Throughout this document, values are a machine-learned model's estimates of what the named functional would produce, not calculations or measurements. Some random noise has been added.

Evaluating the pair binding energy for the O vacancy and a single Au atom replacing La side by side in hexagonal La2O3 (remark: all defects neutral) with estimated HSE06 gives 5.1 eV.
The neutral-pair binding energy that estimated HSE06 assigns to the nearest-neighbour pair of substitutional W on the B site and interstitial S in BN (F-43m) is 1.9 eV.
Modelling the nearest-neighbour pair of a single O atom replacing Sb and the Ta_i defect in zinc-blende GaSb (remark: all defects neutral) with estimated HSE06, one finds that the defect-pair binding energy is 2.43 eV.
As for the Li-on-Si substitution and O occupying one N site in adjacent positions in the β-Si3N4 lattice, the binding energy (cost of moving the two defects far apart, all species neutral) with estimated HSE06 comes out at about 6.5 eV.
Estimated HSE06 defect-defect binding energy for a pair of adjacent defects in C (Fd-3m) comprising Cd on the C sublattice and the F-on-C substitution (remark: all defects neutral): about 6.4 eV.
Entry for one Ag atom in an interstitial position next to an interstitial F atom in Si2N2O (remark: all defects neutral): estimated HSE06 binding energy = about 4.4 eV.
